Estimates for ideal, clean interfaces

R3m GeTe(11-20) on Pnma SrZrO3(010) was studied in ML-estimated r2SCAN+rVV10, where its work of separation equals 0.67 J/m². Within ML-estimated r2SCAN+rVV10, P4/mmm FePt(001) on I4/mcm Pt3Ge(112) is found to have a work of separation of 4.49 J/m².